Machine-learning estimates

a-Al2O3 with a largely disordered Y3Ru metal gate was studied in ML-r²SCAN (remark: a learned potential made the glass), where its unrelaxed work of separation equals 4.18 J/m². Within ML-r²SCAN, a-ZrO2 with a Ta3Ca metal gate, with 2 interfacial O atoms per nm² (remark: a learned potential made the glass) is found to have a unrelaxed work of separation of 3.36 J/m². Within ML-r²SCAN, a-Al2O3 with a La3Ta metal gate (remark: a learned potential made the glass) is found to have a unrelaxed work of separation of 3.13 J/m². Within ML-r²SCAN, TlCa on amorphous ZrO2 (remark: a learned potential made the glass) is found to have a unrelaxed work of separation of 2.55 J/m². Within ML-r²SCAN, a-HfSiO4 with a crystalline NbTiN2 metal gate, with 4.5 interfacial O atoms per nm² (remark: a learned potential made the glass) is found to have a unrelaxed work of separation of 2.83 J/m². Within ML-r²SCAN, a-HfSiO4 with a largely disordered Sc3Os metal gate (remark: a learned potential made the glass) is found to have a unrelaxed work of separation of 3.71 J/m². W3Ca on amorphous Al2O3 was studied in ML-r²SCAN (remark: a learned potential made the glass), where its unrelaxed work of separation equals 2.23 J/m². a-HfSiO4 with a crystalline Ir3AlC4 metal gate was studied in ML-r²SCAN (remark: a learned potential made the glass), where its unrelaxed work of separation equals 1.33 J/m². Within ML-r²SCAN, crystalline Zr3Hf on amorphous HfSiO4 (remark: a learned potential made the glass) is found to have a unrelaxed work of separation of 3.15 J/m². Within ML-r²SCAN, largely disordered Al3Cd on amorphous HfO2 with 4.5 O/nm² between them (remark: a learned potential made the glass) is found to have a unrelaxed work of separation of 3.24 J/m². a-Al2O3 with a ScTa metal gate was studied in ML-r²SCAN (remark: a learned potential made the glass), where its unrelaxed work of separation equals 3.99 J/m². a-Al2O3 with an Ag3Pt metal gate was studied in ML-r²SCAN (remark: a learned potential made the glass), where its unrelaxed work of separation equals 0.70 J/m². Within ML-r²SCAN, largely disordered YW on amorphous HfO2 with 2 O/nm² between them (remark: a learned potential made the glass) is found to have a unrelaxed work of separation of 4.05 J/m². Within ML-r²SCAN, a-SiO2 with an Ag metal gate (remark: a learned potential made the glass) is found to have a unrelaxed work of separation of 0.19 J/m². Within ML-r²SCAN, a-HfO2 with a PtCo metal gate (remark: a learned potential made the glass) is found to have a unrelaxed work of separation of 1.81 J/m². Within ML-r²SCAN, a-ZrO2 with a largely disordered Al3Cu metal gate, with 4.5 interfacial O atoms per nm² (remark: a learned potential made the glass) is found to have a unrelaxed work of separation of 3.26 J/m². Within ML-r²SCAN, a-SiO2 with a GaAu metal gate (remark: a learned potential made the glass) is found to have a unrelaxed work of separation of 0.15 J/m². a-HfO2 with a Ru3W metal gate was studied in ML-r²SCAN (remark: a learned potential made the glass), where its unrelaxed work of separation equals 2.15 J/m². Within ML-r²SCAN, a-HfO2 with a Zr3Nb metal gate, with 7 interfacial O atoms per nm² (remark: a learned potential made the glass) is found to have a unrelaxed work of separation of 3.18 J/m². a-ZrO2 with a crystalline NbBaN2 metal gate, with 4.5 interfacial O atoms per nm² was studied in ML-r²SCAN (remark: a learned potential made the glass), where its unrelaxed work of separation equals 3.72 J/m². a-ZrO2 with a Ca3V metal gate was studied in ML-r²SCAN (remark: a learned potential made the glass), where its unrelaxed work of separation equals 3.55 J/m². Within ML-r²SCAN, a-Al2O3 with an Au3Ta metal gate (remark: a learned potential made the glass) is found to have a unrelaxed work of separation of 0.76 J/m². largely disordered OsW on amorphous ZrO2 was studied in ML-r²SCAN (remark: a learned potential made the glass), where its unrelaxed work of separation equals 3.24 J/m². a-ZrO2 with a largely disordered LaMo metal gate was studied in ML-r²SCAN (remark: a learned potential made the glass), where its unrelaxed work of separation equals 4.01 J/m².